These calculated values have been blurred a little, so none is exact

Al2O3 (R-3c), interstitial C atom, q = +4, corundum by approximate r2SCAN (remark: r2SCAN's barrier changed by +0.65 eV from the smaller supercell to the larger, so it may not be converged in the cell's size) → migration barrier (in all three dimensions) 3.96 eV
baddeleyite-type HfO2, nearest-neighbor pair of W on the Hf site and Mg replacing a Hf atom by approximate HSE06 → -2/-3 thermodynamic level (from VBM) 5.38 eV
HfZrO4 (Pc), complex of Ti occupying one Hf site and Al on the Hf sublattice at nearest-neighbour separation, an ordered alloy by approximate HSE06 (remark: Al_Hf–Ti_Hf can rearrange into a lower defect) → neutral complex dissociation energy 0.54 eV